At the ML model of the study of adsorption in HSE06 (starting from r2SCAN+rVV10's structures) level, a (120)-oriented B2 Co1 Mg1 O10 Pb3 surface (Cc, monoclinic) shows a HSE06 adsorption energy of CO of -0.72 eV.
According to ML-RPBE, a (0001)-oriented In2 Mg3 surface (R3̄m, rhombohedral) has a DFT-RPBE adsorption energy E_ads of N of 0.04 eV.
At the ML-r2SCAN+rVV10 with HSE06 band edges level, a film of Cu (111) (Fm3̄m) on Ar (111) (Fm3̄m), coincidence cell 2 (remark: this method failed a lab check) shows an electron Schottky barrier of 3.94 eV.
At the ML-r2SCANh level, Hg1 Te2 Zn1 (I4̄2d, tetragonal) (remark: without LO-TO splitting) shows a highest-frequency Γ mode without LO–TO splitting of 175 cm⁻¹.
According to ML-r2SCAN+rVV10, In1 Mn1 Sc1 Te3 (P2₁/m, monoclinic) has an estimated band gap of 0.71 eV.
According to ML-DD-RSH-CAM with spin-orbit coupling, Al1 In1 La2 O6 (Cm, monoclinic) has an estimated band gap of 6.04 eV.
According to ML-r2SCAN, a (011)-oriented Ag2 La1 Pt1 surface (Cmcm, orthorhombic) has a work function of 3.45 eV.
According to ML-r2SCAN, Cr5 Ge3 (I4/mcm, tetragonal) has an estimated band gap of 0.00 eV.